# Neural-network predictions for known or invented materials (not first-principles results)

ML-r2SCAN with HSE06 band edges run on O-terminated diamond(001)/LaCo5 interface (remark: this method failed a lab check) finished: φBn = 3.7 eV
ML-r2SCAN meta-GGA run on In6O8(O2) (P21/c) finished: effective mass of electrons = 0.25 m_e
ML-HSE06 hybrid DFT run on V16P3H19NO4F15 (P-1) finished: estimated band gap Eg = 1.9 eV
ML-PBEsol+U run on LiTi2Nb2FeO10 (C2/m) finished: optical dielectric constant = 5.8
ML-r2SCAN meta-GGA run on Rb24La7GaSb16O48 (P-3m1) finished: effective mass of holes = 5 m_e
ML-r2SCAN meta-GGA run on BaTaH7 (P21) finished: effective mass of electrons = 0.9 m_e
ML-r2SCAN meta-GGA run on Y6Ca23As (Fm-3m) finished: elastic shear modulus = 11 GPa
ML-r2SCAN meta-GGA run on Bi2MoSe6 (Pca21), Bi/Mo site exchange, charge: 0 finished: antisite pair formation energy (nearby sites) = 1.5 eV